ML estimates (not simulated directly).

ML-r²SCAN run on RhTiRuO₆ (P2₁/m) finished: absorptive part of the interband relative permittivity at 2 eV = 8
ML-r²SCAN run on Sr₃GaCo₂Pt₅ (C2/m) finished: absorptive part of the interband relative permittivity at 2 eV = 18
ML-r²SCAN run on Zr3Pd2Zn2 (C2/m) finished: absorptive part of the interband relative permittivity at 2 eV = 19
ML-r²SCAN run on LaAl₂Zn₉ (I4₁/amd) finished: absorptive part of the interband relative permittivity at 2 eV = 36
ML-r²SCAN run on Sr2Ta2Al3Ag9Sb6Ir2 (Pmm2) finished: absorptive part of the interband relative permittivity at 2 eV = 18
ML-r²SCAN run on Y₆VCO₄ (Fm-3m) finished: absorptive part of the interband relative permittivity at 2 eV = 10
ML-r2SCAN+rVV10 run on Sr₃Ca₃Si₄Ni₄Te₄ (R-3m) finished: absorptive part of the interband relative permittivity at 2 eV = 8
ML-r²SCAN run on La₂Pd₄ZnP₃ (P-4m2) finished: absorptive part of the interband relative permittivity at 2 eV = 13
ML-r²SCAN run on Sc₂ZrNiAu₂Bi₃ (Amm2) finished: absorptive part of the interband relative permittivity at 2 eV = 23
ML-r²SCAN run on Zn₁₀Cu₁₂Sn₂Ge₂Pd₇ (P4/nmm) finished: absorptive part of the interband relative permittivity at 2 eV = 10
ML-r²SCAN run on Ba6Rh2Te (P-31m) finished: absorptive part of the interband relative permittivity at 2 eV = 8
ML-r²SCAN run on TlAgO₂ (R-3m) finished: absorptive part of the interband relative permittivity at 2 eV = 1.7
ML-r²SCAN run on K2SrLa3Sc4Os2 (P4/nmm) finished: absorptive part of the interband relative permittivity at 2 eV = 12
ML-r²SCAN run on Al₃V (Pm-3m) finished: absorptive part of the interband relative permittivity at 2 eV = 24
ML-r²SCAN run on Y3Hg2 (P4/mbm) finished: absorptive part of the interband relative permittivity at 2 eV = 11
ML-r²SCAN run on GeBiRh₂₄ (I4/mmm) finished: absorptive part of the interband relative permittivity at 2 eV = 30
ML-r²SCAN run on Zr₆Ti₁₂Al₂Ga₆Ru (Immm) finished: absorptive part of the interband relative permittivity at 2 eV = 23
ML-r²SCAN run on Pr3Rh4Fe4 (I-43m) finished: absorptive part of the interband relative permittivity at 2 eV = 25
ML-r²SCAN run on TiZn₅Pd₆ (Immm) finished: absorptive part of the interband relative permittivity at 2 eV = 25
ML-r²SCAN run on YbV₃₁C₃₁H (C2/m) finished: absorptive part of the interband relative permittivity at 2 eV = 19
ML-r²SCAN run on Ir2In2Fe (Immm) finished: absorptive part of the interband relative permittivity at 2 eV = 16
ML-r²SCAN run on Ti₁₂SbTe₁₀P₄ (P2₁/m) finished: absorptive part of the interband relative permittivity at 2 eV = 13
ML-r²SCAN run on Y7ZrAlRh6 (P1) finished: absorptive part of the interband relative permittivity at 2 eV = 16
ML-r²SCAN run on Ba₃Sr₃Ag₄ (Amm2) finished: absorptive part of the interband relative permittivity at 2 eV = 8
ML-r²SCAN run on HfNbGa₆ (P4/mmm) finished: absorptive part of the interband relative permittivity at 2 eV = 23
ML-r²SCAN run on Mg₂Ni₅ (I4/mmm) finished: absorptive part of the interband relative permittivity at 2 eV = 18
ML-r²SCAN run on PrLuIn₇Ni₃Pt (Pmmn) finished: absorptive part of the interband relative permittivity at 2 eV = 21
ML-r²SCAN run on YCo₆Si₄ (C2/m) finished: absorptive part of the interband relative permittivity at 2 eV = 19
ML-r²SCAN run on Mg₄Zn₄Ag₁₅Pd₂Au₁₅ (Pm) finished: absorptive part of the interband relative permittivity at 2 eV = 5.6
ML-r²SCAN run on Gd₇Ti₈Al₁₆Fe (Fm-3m) finished: absorptive part of the interband relative permittivity at 2 eV = 21
ML-r²SCAN run on Cr₄FeCoSnMo₅ (P1) finished: absorptive part of the interband relative permittivity at 2 eV = 34
ML-r²SCAN run on Sr₂NiPt₃Si₄ (P-4m2) finished: absorptive part of the interband relative permittivity at 2 eV = 12